Surrogate-model predictions

formula & symmetry & system & method & result \\
\hline
rhombohedral LiTaO3 & - & Ga interstitial carrying total charge +1 & ML-estimated r2SCAN & kinetic barrier to long-range diffusion 1.23 eV \\
zinc-blende ZnSe & - & Mo_Zn bound to a nearest-neighbour Zn vacancy in the +2 charge state & surrogate r2SCAN & migration barrier 1.82 eV \\
GaN & P63mc & interstitial Lu carrying total charge +3, wurtzite & ML-HSE06 & kinetic barrier to long-range diffusion 1.59 eV \\
SiC & P63mc & S migration by the vacancy mechanism, 4H, on C's site, paired with a vacancy of C, charge +2 & ML-r2SCAN & migration barrier 4.54 eV \\
MgO & - & Ti on the Mg site paired with a Mg vacancy in the -1 charge state, rock-salt & estimated HSE06 & energy barrier for diffusion (excluding formation) 2.71 eV \\
zinc-blende ZnTe & - & +2 state of interstitial Ru & ML-HSE06 & long-range migration barrier 1.13 eV \\
BN & P63/mmc & Ru(i)^+2, hexagonal & surrogate r2SCAN & migration enthalpy 0.71 eV \\
YOF & R-3m & Si interstitial carrying total charge -2, rhombohedral & ML-r2SCAN & kinetic barrier to long-range diffusion 1.64 eV \\